Learned estimates of DFT results for real and hypothetical materials (not simulated directly)

crystal; symmetry; functional; resistivity times mean free path [×10⁻¹⁶ Ω m²]
Y4Ni4In; No. 12; ML-r2SCAN; 17.5